Estimates, from a fitted model

# ML-estimated fundamental gap [eV]; ML-estimated enthalpy of formation [eV per atom]
LuH6C5O7, 5.01 -1.12
ScCsTe2, 1.78 -1.46
VSeH6O8 [P21/c], 3.39 -1.21
AgCeSe2, 1.45 -1.46
Sn3Zn4Eu2As6P2, 0.77 -0.53
CuSbInS1.35Se1.65, 1.13 -0.44
Re6Ba2BBr17, 2.41 -0.90
Ga1.98Cu0.02Se2.95, 2.12 -0.83
Gd2Nd4Sr3P4S22, 2.74 -1.67
RhF0.8As0.2Se, 1.10 -0.96
In2CsAgSe4, 1.58 -0.76
VRbCs2Cl6, 2.54 -2.05
GeNb2Te4, 0.23 -0.55
BiPS0.8O3.2, 3.23 -1.77
Ni0.6Fe0.4C2O6 [No. 15], 2.67 -1.28
NaGaSn2S6, 2.59 -0.79
Cu2Zn0.71Mg0.29SnS4, 1.48 -0.63
ZrTl4Te4, 0.88 -0.54
MnTb9La3S20, 1.93 -2.26
CsO14Sb3Sc2Sr4, 4.05 -2.83
Ga2BaSiSe6, 2.82 -1.09
Cs0.9Sr2.1NbSe8, 1.62 -1.22
Cr0.29Ga0.71CuO2, 2.72 -1.64
SnLaRbS4 [No. 19], 2.86 -1.48
In2K2Cl6, 3.38 -1.64
CuZnAlTe3, 2.11 -0.52
SiSe2O6, 5.75 -1.57
Cd0.04Ba0.96CuSbSe3, 1.49 -0.92
Ga3As0.5Sb0.5P2, 1.70 -0.43
Ge0.95Sn0.05Te2, 0.35 -0.12
IrGe1.8Si1.2As3 [No. 8], 0.88 -0.35
La0.99Ce0.01I3, 3.26 -1.77